Estimated by a model fitted to DFT

Crystal	Space group	System	Method	Remark	Result
monoclinic HfO2	-	complex of a hafnium vacancy and a Cu_i interstitial	ML-predicted HSE06	-	binding energy associated with v_Hf(-4) + Cu_i(+2) → v_Hf–Cu_i(-2) 4.4 eV
zinc-blende GaP	-	single Ga vacancy with a single P interstitial as its nearest neighbour	ML-HSE06	-	neutral complex dissociation energy 3.42 eV
Hf0.5Zr0.5O2 in hafnia's polar orthorhombic form, with Hf and Zr in alternate (001) planes	-	F_O-Si_Zr complex	ML-predicted HSE06	shallow levels aren't counted	transition level for -1/-3 relative to the VBM 5.24 eV
beta-Ga2O3	-	1NN complex of an extra F atom between lattice sites with the Li_i defect	ML-estimated HSE06	-	binding energy (positive if they attract) (F_i(+1) + Li_i(+1) → F_i–Li_i(+2)) 0 eV
monoclinic ZrO2	-	Sc-on-Zr substitution paired with a single Zn atom replacing Zr at nearest-neighbour distance	ML-HSE06	shallow levels aren't counted	transition level below conduction band (+1/0) 4.74 eV
α-quartz GeO2	P3121	Sc in place of one Ge atom paired with a missing O atom	ML-HSE06	shallow levels aren't counted	+2/+1 level relative to the VBM 0.68 eV
c-BAs	-	Mg on B's site next to interstitial H	ML-estimated HSE06	shallow levels aren't counted	thermodynamic charge transition level (0/-2) from the valence band 1.59 eV
fluorite CaF2	-	S replacing a F atom beside Lu substituting for Ca	surrogate HSE06	-	binding energy with the Fermi level at mid-gap 1.1 eV
bixbyite scandium oxide	-	migration of the vanadium interstitial, q=+2	surrogate r²SCAN	-	migration barrier 2.33 eV
hexagonal La2O3	-	Cl on O's site next to Ga on La's site	ML-estimated HSE06	-	binding energy (Fermi level at the conduction band's bottom) 0.67 eV
alpha-Al2O3	-	Br_O substitution paired with Ge on the Al site	ML-predicted HSE06	-	binding energy (positive if they attract) (Br_O(+1) + Ge_Al(+1) → Br_O–Ge_Al(+2)) -0.3 eV
MgO	Fm-3m	In_Mg-C_i pair	surrogate HSE06	-	fixed-charge binding energy for In_Mg(+1) + C_i(+1) → In_Mg–C_i(+2) -0.48 eV
germanium	-	Cl interstitial next to the C_Ge substitutional defect	ML-predicted HSE06	-	binding energy (attraction positive) for C_Ge(0) + Cl_i(0) → C_Ge–Cl_i(0) 0.55 eV
rhombohedral perovskite LaAlO3	-	Zn at a site normally held by La directly beside a single Ta atom replacing La	ML-estimated HSE06	shallow levels aren't counted	ε(+1/0) − E_V 4.19 eV
4H-SiC	P63mc	Ge_C-Lu_Si pair	ML-estimated HSE06	-	binding energy of the pair in charge state +1 0.83 eV
silicon	-	nearest-neighbor pair of Ta replacing a Si atom and a S atom occupying a Si site	ML-estimated HSE06	-	energy released by the reaction S_Si(+1) + Ta_Si(+1) → S_Si–Ta_Si(+2) 0.43 eV